Note: every value here is a machine-learned estimate of the named method's result; none was calculated or measured. Some random noise has been added.

According to ML-estimated DFT-r2SCAN, the energy of segregation (dopant at the optimal interface site minus dopant in the semiconductor) for an interface between Ir2Si and SiGe(001) containing a substitutional Be atom (remark: an idealized interface) equals -1.0 eV.
Going by ML-estimated DFT-r2SCAN, the relaxed film-substrate work of separation for Cu(111) in contact with Nb-terminated NbB2(0001) (aluminium diboride structure) across an interface containing N at 5.3 atoms per nm² (remark: not checked against measurements) should be about 2.4 J m-2.
We report the ML-estimated DFT-r2SCAN work of adhesion (energy per area to part the interface into relaxed surfaces, leaving the impurity where the energy is lower) for the In(101)/MoB2(10-14) (rhombohedral MoB2 structure) stack with F at a dose of 6.4e14 cm^-2 between the layers (remark: not checked against measurements) as 0.88 J m-2.
We consider a Mo-site vacancy complexed with Cl replacing S in 2H-moly disulfide, for which the ML-estimated DFT-HSE06 binding energy (positive if they attract) (between neutral defects) is 1.9 eV.
Modelling an antimony–fluorine defect pair (Sb$_{O}$–F$_{i}$) in alpha-alumina with ML-estimated DFT-HSE06, one finds that the complex binding energy for neutral pair from neutral constituents (energy cost of separating the pair) is about 1.7 eV.
The ML-estimated DFT-r2SCAN data give the work of separation after relaxation for the Ir(001)/ZrO2(-111) (baddeleyite structure) stack with 11.3 O atoms per square nanometre between the layers (remark: not checked against measurements) as 0.6 J m-2.
For the sulfur–sulfur complex (Sᵢ–S_As) in CuAu-I ordered InGaAs₂ (P4̄m2, an ordered alloy), the complex binding energy (positive if bound) for neutral defects at the ML-estimated DFT-HSE06 level of theory is about 0.6 eV.
Turning to WSi2(001) (molybdenum disilicide structure) coated with CuZn(110), with an amount of O equivalent to 2/3 ML at the boundary (remark: not checked against measurements), the ML-estimated DFT-r2SCAN relaxed work of adhesion amounts to about 0.97 J m-2.
